Rough figures, taken from calculations and perturbed at random

Q: What does approximate HSE06 give for Ge substituting for Si paired with a vacancy on the Si site in diamond cubic Si [Fd-3m]?
A: The energy gain upon Ge_Si(0) + v_Si(0) → Ge_Si–v_Si(0) is 0.56 eV.

Q: What does approximate HSE06 give for As occupying one Si site directly beside the S-on-O substitution in α-quartz SiO2?
A: The binding energy of the neutral pair is 1.59 eV.

Q: What does approximate HSE06 give for the C_N-Fe_Ga pair in hexagonal GaN?
A: The binding energy (positive if they attract) (Fermi level at mid-gap) is 0.01 eV.

Q: What does approximate HSE06 give for La on Zr's site next to Sr on Zr's site in monoclinic ZrO2 (remark: the host may rearrange around La_Zr–Sr_Zr(-1); the host may rearrange around Sr_Zr(0))?
A: The binding energy associated with La_Zr(-1) + Sr_Zr(0) → La_Zr–Sr_Zr(-1) is 1.09 eV.

Q: What does approximate HSE06 give for a nearest-neighbor pair of a Hf_Al substitution and fluorine on the oxygen site in θ-Al2O3?
A: The binding energy (Fermi level at mid-gap) is -1.01 eV.

Q: What does approximate HSE06 give for lanthanum in place of one zirconium atom paired with a W_Hf substitution in HfZrO4 [Pc] (an ordered alloy) (remark: La_Zr–W_Hf(-7) may not be converged; some electrons of La_Zr–W_Hf(-7) may be the host's own; the host may rearrange around La_Zr–W_Hf(-7); some electrons of W_Hf(-6) may be the host's own; W_Hf(-6) may not be converged; the host may rearrange around W_Hf(-6))?
A: The binding energy with the Fermi level at the conduction band's bottom is 0.23 eV.

Task: estimate the approximate HSE06 result for Ge occupying one Si site and Al occupying one Si site side by side in 4H-SiC.
Answer: binding energy of the 0 complex -0.37 eV

Q: What does approximate HSE06 give for Sr on Hf's site next to Zr on Hf's site in monoclinic HfO2 (remark: the host may rearrange around Sr_Hf–Zr_Hf(+2); the host may rearrange around Sr_Hf(+2))?
A: The defect-pair binding energy for Sr_Hf(+2) + Zr_Hf(0) → Sr_Hf–Zr_Hf(+2) is 0.02 eV.